Estimated by a model fitted to DFT

At the ML-predicted r2SCAN+rVV10 level, C2221 BaNb2O6(010) on P2/c ScNbO4(110) shows a W_sep of 0.91 J/m². According to ML-predicted r2SCAN+rVV10, Fm-3m Ni(111) on R-3m RbLuO2(0001) (remark: this method failed a lab check: work of separation) has a W_sep of 0.57 J/m². At the ML-predicted r2SCAN+rVV10 level, P21/m ZrTe3(001) on P4/mbm V3B2(110) shows a W_sep of 2.71 J/m². At the ML-predicted r2SCAN+rVV10 level, rhombohedral MoB2(01-12) grown on cubic Ir(111) shows a W_sep of 4.11 J/m². According to ML-predicted r2SCAN+rVV10, orthorhombic Ag2SO4(111) grown on monoclinic Y2Si2O7(110) has a W_sep of 1.06 J/m². According to ML-predicted r2SCAN+rVV10, P-6m2 WN(10-10) on Ibam SiSe2(010) (remark: this method failed a lab check: work of separation) has a W_sep of 0.39 J/m². According to ML-predicted r2SCAN+rVV10, cubic HoTl(110) grown on orthorhombic NiSi(011) has a W_sep of 2.77 J/m². At the ML-predicted r2SCAN+rVV10 level, I4/mmm TiGa3(112) on I4/mcm Fe2B(101) shows a W_sep of 3.34 J/m².